| formula | symmetry | method | electron band mass [m_0] |
|---|---|---|---|
| Zn2AlPN4 | #82 | ML-r²SCAN | 0.37 |
| SnIrI5 | #4 | ML-r²SCAN | 1.31 |
| Cs4Ta2S7 | #12 | ML-r2SCAN+rVV10 | 2.22 |
| ZnInAlO4 | #63 | ML-r²SCAN | 0.29 |